Machine-learning estimates, not calculations

ML-HSE06 predicts that one W atom in place of a host Hf atom adjacent to substitutional As on the O site in ferroelectric orthorhombic HfO2 has a complex binding energy with E_F at the host's own trapped hole's level of -2.34 eV. ML-estimated HSE06 predicts that La in place of one Zr atom next to W at a Zr site in monoclinic ZrO2 has a binding energy, neutral complex from neutral partners of 3.19 eV. surrogate HSE06 predicts that the nearest-neighbour configuration of a single Ta atom replacing Sn and Na at a site normally held by Sn in rutile SnO2 (P42/mnm) has an equilibrium binding energy at mid-gap of 1.67 eV. ML-predicted DFT-HSE06 predicts that interstitial vanadium adjacent to fluorine replacing oxygen in romarchite (tin monoxide) has a pairing energy for F_{O}^{+1} + vanadium_{i}^{+1} → (F_{O}-vanadium_{i})^{+2} (energy cost of separating the pair) of -0.09 eV. estimated HSE06 predicts that a C_As substitution next to substitutional Ga on the As sublattice in ZB GaAs has an energy released by the reaction C_As(-1) + Ga_As(+1) → C_As–Ga_As(0) of 0.48 eV. surrogate HSE06 predicts that the first-neighbour pair formed by a single Be interstitial and a single N interstitial in θ-Al2O3 has a binding energy (positive if they attract) (between neutral defects) of 3.02 eV. ML-estimated HSE06 gives the 1NN complex of a single Mo atom replacing Ga with interstitial H in β-Ga2O3 (C2/m) a binding energy of the pair in charge state +4 of -0.99 eV. estimated HSE06 predicts that Ti on Si's site next to interstitial Si in diamond cubic Si (Fd-3m) has a binding energy associated with Ti_Si(0) + Si_i(-1) → Ti_Si–Si_i(-1) of 0.77 eV. surrogate HSE06 predicts that C on Be's site next to interstitial F in wurtzite BeO has a binding energy with the Fermi level at mid-gap of 2.89 eV. estimated HSE06 gives one Na atom in an interstitial position in the first coordination shell of W substituting for Si in hafnon, HfSiO4 a pair binding energy (W_Si(-2) + Na_i(-1) → W_Si–Na_i(-3)) of 1.6 eV. surrogate HSE06 gives a single Ca atom replacing In and N at an interstitial site side by side in bixbyite In2O3 a binding energy when E_F lies at mid-gap of 1.41 eV. estimated HSE06 predicts that a B_Ge substitution next to a Mg atom occupying a Si site in zinc-blende SiGe (an ordered alloy) has a binding energy when E_F lies at mid-gap of -0.22 eV. ML-estimated HSE06 predicts that the 1NN complex of a vacancy left by a missing Zr atom with the Hf monovacancy in HfZrO4 (Pc) (an ordered alloy) has a binding energy evaluated at the conduction band's bottom of -1.37 eV. ML-predicted HSE06 gives Hf substituting for Si paired with the As-on-Si substitution at nearest-neighbour distance in α-quartz SiO2 a binding energy (Fermi level at the valence band's top) of 0.26 eV. ML-HSE06 gives a complex of Zn at a site normally held by Si and the C_Si substitutional defect at nearest-neighbour separation in Si2N2O (Cmc21) a E_B (neutral) of 1.15 eV. ML-estimated HSE06 predicts that the C-on-O substitution in the first coordination shell of a single Re atom replacing Zn in wurtzite ZnO has a binding energy of the +3 complex of 0.98 eV.